| Crystal | Theory | Remark | WF_eff [eV] |
|---|---|---|---|
| largely disordered AuMg on an amorphous Al2O3 substrate | ML-r2SCAN meta-GGA | a learned potential made the glass; this method failed a lab check | 3.74 |